These notes report only estimates from a machine-learned model of what the named methods would give, not calculations or measurements. Some random noise has been added.

The ML-estimated hybrid DFT (HSE06) functional places the pairing energy (energy cost of separating the pair) for neutral defects for a nearest-neighbor Fe_Ge–Mo_i pair in Ge (germanium) at about 2.4 eV.
Turning to the complex formed by an Au atom occupying a Si lattice site and a W interstitial defect in zinc-blende Si0.5Ge0.5 (atomically ordered alloy), the ML-estimated hybrid DFT (HSE06) association energy (positive = bound) for neutral defects amounts to 1.4 eV.
The ML-estimated hybrid DFT (HSE06) data give the binding energy of the complex (positive = bound) for neutral pair from neutral constituents for Br on Ge's site next to Sb on Ge's site in diamond-cubic Ge (Fd-3m) as 1.0 eV.
Using ML-estimated hybrid DFT (HSE06), we find that the incremental interstitial binding energy for the complex formed when a single N interstitial joins a vacant site bordered by three S in substitutional positions in diamond-cubic Ge (Fd-3m) (remark: all defects neutral) is about 1.6 eV.
The entry for the Cu-Re pair (Cu(i)–Re(Ge)) in zinc-blende SiGe (alloy with ordered site occupancy) records the ML-estimated hybrid DFT (HSE06) E_bind (neutral pair from neutral constituents, > 0 is attractive) as about 1.6 eV.
The complex binding energy (> 0 is attractive) for neutral defects for a Pd–Fe defect pair (Pd_Si–Feᵢ) in zincblende SiGe (No. 216, ordered alloy), according to ML-estimated hybrid DFT (HSE06), is 1.94 eV.
